Estimates, from a fitted model

For each compound: ML-estimated melting temperature [kelvin]; ML-estimated Debye characteristic temperature [kelvin]; ML-estimated volume per atom [Å³]
Bi2Pd3O2, 1050 160 17.15
Zn0.98Zr0.02O, 2107 420 12.11
Mo2ZrS8, 1066 240 23.1
GaAlMnTe4, 1131 200 30.7
AuNi2, 1427 290 12.93
RbTeBr3, 647 120 36.6
Ir7C3, 1953 330 12.11
GdB2, 2340 560 12.44